| Crystal | Space group | Case | Theory | Electron effective mass [m_0] |
|---|---|---|---|---|
| CdSc4Hf(AsO4)6 | P-6m2, no. 187 | - | ML-r²SCAN | 0.57 |
| NaLiSi2O5·2H2O | C2/c | - | ML-r²SCAN | 0.52 |
| Zn2Mn2La4O11(OH)4·2H2O | C2, no. 5 | - | ML-r2SCAN+U | 8.9 |
| NaBe6Al4SbO15 | R3m, no. 160 | - | ML-r²SCAN | 0.57 |
| SnV2O4 | Pbcm, no. 57 | - | ML-r2SCAN+U | 1.09 |
| LaBiV2O8 | I-4m2 | - | ML-r²SCAN | 1.78 |
| BaCuVO3(PO4) | Pnma, no. 62 | - | ML-r2SCAN+U | 13.2 |
| Rb2Ba3Si4Te4O24 | R-3, no. 148 | - | ML-r2SCAN+rVV10 | 0.69 |
| Pu2Tl2Br9Cl3 | C2/m | - | ML-r2SCAN+U | 13.4 |
| Bi2TeO6 | Cmce, no. 64 | - | ML-r²SCAN | 0.45 |
| HBrO3 | P2_1/c, no. 14 | - | ML-r2SCAN+rVV10 | 1.73 |
| Li2CrGaO4 | P2/m, no. 10 | - | ML-r2SCAN+U | 1.97 |
| Sr2AgNpO6 | C2/m, no. 12 | - | ML-r²SCAN | 8.7 |
| Sr2SO5 | I4mm | - | ML-r²SCAN | 0.59 |
| Ca3Al2Fe4Cu8O19 | C2/m, no. 12 | - | ML-r2SCAN+U | 5.1 |
| Sr3GaFeO6 | R-3c, no. 167 | - | ML-r²SCAN | 15.9 |
| Rb9In5As8 | Ccce, no. 68 | - | ML-r2SCAN+rVV10 | 0.169 |
| CaSeO3 | P2_1/c, no. 14 | - | ML-r²SCAN | 1.97 |
| Te2Se3 | Pnma, no. 62 | carriers: electrons | ML-HSE06 with spin-orbit coupling where it matters, over all directions | 0.41 |
| (BF3)(PF3) | P2_1/c, no. 14 | - | ML-r2SCAN+rVV10 | 2.33 |
| Ba2MnS3 | Cmce, no. 64 | - | ML-r²SCAN | 0.72 |
| GdZnH5 | P6_3/mmc, no. 194 | - | ML-r²SCAN | 0.69 |
| Li3Ca3AlP4 | P63mc | - | ML-r²SCAN | 0.52 |
| RbV(AsO4)2 | P-3, no. 147 | - | ML-r²SCAN | 2.47 |